Learned estimates of DFT results for possibly hypothetical materials:

ML-HSE06 predicts that monoclinic strontium lead tin telluride (SrPb2Sn3Te6) in C2/m has an estimated band gap of 1.0 eV.

ML-DD-r2SCANH with spin-orbit coupling gives orthorhombic Cs2Tl6SnAs4S17 in Fdd2 an estimated band gap of 2.8 eV.

ML-HSE06 predicts that orthorhombic copper platinum telluride (CuPt2Te4) in Cmmm has an estimated band gap of 0.0 eV.

ML-HSE06 predicts that tetragonal LiEuSbTe3 in P4/mmm has an estimated band gap of 0.2 eV.